Estimates, from a fitted model

Columns: ML-estimated hardness [GPa]; ML-estimated incompressibility [gigapascals]; ML-estimated total thermal conductivity [W/(m K)]; ML-estimated ΔH_f [eV/atom]
Ta0.25Mn0.75N1.02 = 11.3 190 14 -0.74
Co0.44Fe0.56 = 2.72 180 120 -0.11
P0.24Nb3.76AlN3 = 5.4 240 14 -1.06
Al0.72W0.28 = 6.4 160 6.3 -0.19
Ti0.7Mn0.3Bi = 2.07 63 5.9 -0.30
Co0.77Pt1.23 = 2.25 240 56 -0.11
TaNi4 = 5.5 220 24 -0.27
Ti2In2O7 = 10.8 210 2.5 -2.65
RbNi2O4 = 6.8 80 3.9 -1.23
Co4O13 (Pmn21, No. 31) = 4.58 27 6.4 -0.58
Zn3Bi2 = 1.02 46 1.8 -0.02
Ti0.92V0.08C = 31.4 250 31 -0.94
NPt = 9.3 230 76 0.35
SnSiMo = 6.8 160 12 -0.23
Nb0.249Mo0.807Co1.444Pt0.5 (Fd-3m, No. 227) = 8.0 270 15 -0.18
Na2Te3Tl = 0.63 19 0.9 -0.62
Ti0.36Ta0.64C = 29.6 310 43 -0.88
Ti0.19W0.81C (Fm-3m, No. 225) = 30.1 380 36 -0.32
Ti0.5Zr0.5C = 26.0 230 35 -1.00
Cr5Cu3 = 3.84 150 16 0.11
HfScTiSnPt = 5.8 120 4.9 -0.85
Ge0.98Si0.02C1.017B0.019 = 23.6 190 130 0.17
AlMnRh2 = 5.9 190 26 -0.72
DyRh3B0.8C0.2 = 6.7 190 16 -0.73
Mn0.85Al1.15 = 6.3 110 10 -0.26
Ti0.96Zr0.04B2 (P6/mmm) = 26.3 250 110 -1.10
Ti0.3V0.7C = 35.1 270 29 -0.67
K2Co3V2S8(SH)2 = 2.11 23 1.5 -0.80
MoGe = 7.0 200 10 -0.20
SrBi2Se4 = 1.01 42 0.76 -0.84
YTa6Ge6 = 8.9 170 8 -0.48
AlPtRh = 5.9 220 15 -0.83